Please note that all values here are machine-learned estimates of the indicated method's results, not actual calculations or measurements. Some random noise has been added.

Entry for Cu2O with the Ba-on-Cu substitution sitting right next to the Zr_Cu substitutional defect: ML-estimated HSE06 pair binding energy (neutral charge states, negative if unbound) = 1.4 eV.
We consider substitutional Mo on the Hf site immediately neighbouring the Cd_Hf substitutional defect in HfO2 (Pca21), for which the ML-estimated HSE06 pair stabilization energy (energy saved by combining two neutral defects into a neutral complex) is 1.7 eV.
In the case of a film of Ni(001) on baddeleyite-type HfO2(001) with Cl at an areal density of 11.4 nm^-2 at the interface (remark: not checked against measurements), the work of adhesion (energy per area to part the interface into relaxed surfaces, leaving the impurity where the energy is lower) from ML-estimated r2SCAN is 0.4 J/m2.
Within ML-estimated r2SCAN+rVV10, the relaxed separation work for the Sr(111)/CuAl2-type W2B(101) boundary decorated with a sheet density of 1.1e15 B atoms per cm² (remark: this method has passed no lab check, and failed one on pairs that react) comes to about 2.8 J/m².
Our ML-estimated r2SCAN estimate of the work of adhesion (energy per area to part the interface into relaxed surfaces, leaving the impurity where the energy is lower) for a film of Pb(001) on ζ-Fe2N-type Mo2C(111) with a sheet density of 4.1e14 C atoms per cm² at the interface (remark: not checked against measurements) is about 1.1 J/m².
Checked the ML-estimated HSE06 binding energy (energy released when two neutral defects form a neutral pair) for an interstitial Mn atom in the first coordination shell of substitutional N in silicon and got about 2.0 eV.
Estimated dopant segregation energy for the Au_i defect at the plane of contact between amorphous In0.9P0.1O1.6 and Si(001) (remark: an idealized interface; a learned potential made the glass) (ML-estimated r2SCAN): about -1.9 eV.
What does ML-estimated r2SCAN give for the interfacial segregation energy (energy at the preferred interface site, taking the semiconductor interior as zero) of the Cu_i defect at the interface of Si(001) with an overlayer of TiSb (remark: an idealized interface)? -1.4 eV.
Density functional theory with ML-estimated HSE06 puts the defect-pair binding energy for the 1NN complex of the V_Te defect with a single Sr atom replacing Cd in CdTe (remark: all defects neutral) at 0.7 eV.
